1. K$_{4}$Ni$_{12}$Sb$_{3}$Si (F$\bar{4}$3m, No. 216): ML-r2SCAN meta-GGA shear modulus 33.5 GPa
2. Pd$_{4}$Sn (P$\bar{1}$, No. 2): ML-r2SCAN meta-GGA plasma frequency 5.45 eV
3. Al$_{2}$CuLiS$_{4}$ (I$\bar{4}$, No. 82), (1 0 1) surface: ML-r2SCAN+rVV10 surface energy 0.80 J/m²
4. IMoTaTe$_{3}$ (Pmmn, No. 59): ML-HSE06 hybrid DFT predicted band gap 0.91 eV
5. Fe$_{2}$P$_{2}$Rb (I4/mmm, No. 139), (1 1 0) surface: ML-RPBE adsorption energy of H by RPBE 0.02 eV
6. Ag$_{3}$In$_{3}$S$_{8}$Sn (R$\bar{3}$m, No. 166): ML-r2SCAN meta-GGA bulk modulus 67 GPa
7. CsH$_{11}$Mg$_{5}$ (P2$_{1}$, No. 4): ML-r2SCAN+rVV10 shear modulus 21.1 GPa
8. As2BeCuK2NiZn (Amm2, orthorhombic): ML-r2SCAN+rVV10 formation energy -0.35 eV per atom
9. Sn-ended calcium stannate (010) (orthorhombic perovskite type) with a gold(001) overlayer: ML-r2SCAN+rVV10 (remark: this method failed a lab check) work of separation 1.25 J/m²
10. indium phosphide–Al$_{0.1875}$Ga$_{0.8125}$Sb heterointerface on a (001) InP substrate: ML-HSE06+SOC (remark: this method failed a lab check) electron barrier from the first layer into the second 0.58 eV
11. amorphous Fe60B15P19Zr6: ML-r2SCAN meta-GGA (remark: a learned potential made the glass; the modulus is about 15% above a fully relaxed glass's) Young's modulus 160 GPa
12. B$_{3}$C$_{2}$Hg$_{3}$Sc$_{16}$Ti$_{8}$ (P$\bar{3}$m1, No. 164): ML-r2SCAN meta-GGA plasma frequency 1.38 eV
13. MgCuSi2P4 (I-4): ML-r2SCAN+rVV10 bulk modulus 89 GPa
14. nickel(II) phosphate (P2$_{1}$/c, No. 14): ML-HSE06 hybrid DFT electronic permittivity 3.16
15. Sb(0001) on ZrO2-ended BaZrO3(001) (cubic perovskite structure): ML-r2SCAN+rVV10 (remark: this method failed a lab check) work of separation 0.39 J/m²
16. Zn$_{0.375}$Cd$_{0.625}$Se–indium phosphide heterointerface on a (110) In$_{0.125}$Ga$_{0.875}$Sb substrate: ML-HSE06+SOC (remark: this method failed a lab check) hole barrier from the first layer into the second -0.45 eV
17. gold, dilute limit of Sc doping: ML-r2SCAN meta-GGA heat of solution from its element -2.52 eV
18. Ca$_{4}$N$_{4}$Ta (P$\bar{1}$, No. 2): ML-r2SCAN meta-GGA bulk modulus 87 GPa
19. yttrium fluoride (010) (β-YF3 type) with a scandium(0001) overlayer: ML-r2SCAN+rVV10 (remark: this method failed a lab check) work of separation 0.93 J/m²
20. C$_{9}$H$_{5}$Cl$_{2}$NO (P2/c, No. 13): ML-r2SCAN and r2SCAN+rVV10 electronic permittivity 3.16
21. Ba$_{2}$CdCl$_{2}$S$_{2}$ (C2/m, No. 12): ML-r2SCAN+rVV10 mean electron effective mass 0.54 electron masses
22. ceria(111) (fluorite type) with a chromium(110) overlayer: ML-r2SCAN+rVV10 (remark: this method failed a lab check) work of separation 2.57 J/m²
23. tantalum(V) nitride (011) (pseudobrookite type) with a lead(001) overlayer: ML-r2SCAN+rVV10 with HSE06 band edges electron barrier 0.00 eV
24. yttrium monosilicide/cadmium selenide (000$\bar{1}$) interface: ML-r2SCAN meta-GGA interface energy -1.38 J/m²
25. R-3m TlSbTe2(10-14) on F-43m GaSb(110): ML-r2SCAN+rVV10 with HSE06 band edges valence offset (film less substrate) -0.17 eV
26. bismuth trifluoride (C2/m, No. 12), (1 1 2) surface: ML-r2SCAN meta-GGA ionization potential 8.22 eV
27. amorphous Ge24Si5Se53Te18: ML-HSE06 hybrid DFT (remark: a learned potential made the glass) predicted gap without tail states 1.96 eV
28. As$_{3}$MgNi$_{4}$Sr$_{2}$ (P$\bar{4}$m2, No. 115): ML-r2SCAN meta-GGA predicted band gap 0.00 eV
29. a-Sb$_{42}$Se$_{6}$Sn$_{7}$Te$_{45}$: ML-r2SCAN+rVV10 (remark: a learned potential made the glass) Young's modulus 22.6 GPa
30. F$\bar{4}$3m zinc selenide (111)A contacted by Cmcm Hf$_{3}$AlN(001), coincidence cell 3: ML-r2SCAN+rVV10 with HSE06 band edges (remark: this method failed a lab check) electron barrier 0.50 eV
31. Ba2(H2AsO3)2(C2O4) (C2/c): ML-HSE06 hybrid DFT electronic permittivity 2.75
32. Ra2TeO5 (Pnma): ML-r2SCAN+rVV10 hole mass 4.6 m_e